| Crystal | Symmetry | Case | Functional | IP [eV] |
|---|---|---|---|---|
| In2Ca3P4 (10-1) surface | C2/c | - | ML-r²SCAN+rVV10 | 4.27 |
| SnTl2As2P6 (0001) surface | P-3 | - | ML-r²SCAN+rVV10 | 4.47 |
| Ca6ScAlB6O18 (11-20) surface | R-3 | - | ML-r2SCAN | 4.36 |
| CuLuBaS3 (001) surface | Cmcm | - | ML-r²SCAN+rVV10 | 4.28 |
| RuAsSe (01-1) surface | P-1 | - | ML-r²SCAN+rVV10 | 5.18 |
| Ga4BeSeS4 (10-17) surface | R3m | - | ML-r²SCAN+rVV10 | 5.91 |
| GeAs4Te7 | P-3m1 | (01-12) surface | ML-r2SCAN | 4.84 |
| InMnSr2S5 (110) surface | Cmc21 | - | ML-r²SCAN+rVV10 | 5.11 |
| FrScGeO4 | Pmmn | (001) surface | ML-r2SCAN | 4.27 |
| V24GaBi7O72 (010) surface | C2 | - | ML-r2SCAN | 8.13 |
| PuCaLi2F8 (110) surface | I-4 | - | ML-r2SCAN | 7.40 |
| La3AsON4 (101) surface | I4/mcm | - | ML-r2SCAN | 4.10 |
| PdTl2Sb4Se8 (100) surface | C2/c | - | ML-r²SCAN+rVV10 | 4.93 |
| ZrO2 | Pbcn | (100) surface | ML-r2SCAN | 7.41 |
| TlO(OH) | Cmc21 | (010) surface | ML-r2SCAN | 6.19 |
| CrLiP2S7 (100) surface | Cm | - | ML-r²SCAN+rVV10 | 6.26 |
| InPS4 (100) surface | I-4 | - | ML-r2SCAN | 6.52 |
| Hg3SeS2 (010) surface | Cc | - | ML-r2SCAN | 5.65 |
| Rb2K3CsSb3F15 (01-3) surface | P-1 | - | ML-r²SCAN+rVV10 | 6.11 |
| Cd6P2O9 (110) surface | C2/m | - | ML-r2SCAN | 5.08 |
| SnTcF6 (0001) surface | R-3 | - | ML-r2SCAN | 6.62 |
| C14H9MnO7 (120) surface | P-1 | - | ML-r2SCAN | 5.36 |
| BiPO4 | Cmcm | (112) surface | ML-r2SCAN | 7.24 |
| Mg3LaP3 (11-20) surface | R-3 | - | ML-r²SCAN+rVV10 | 4.53 |